Machine-learning estimates, not calculations

estimated HSE06 gives one Co atom in an interstitial position paired with Be on the C sublattice at nearest-neighbour distance in diamond a binding energy associated with Be_C(-1) + Co_i(+1) → Be_C–Co_i(0) of 2.93 eV.
ML-predicted HSE06 predicts that vanadium migration by the interstitial mechanism in ZrO2 in P21/c (monoclinic, charge +1) has a migration barrier of 2.65 eV.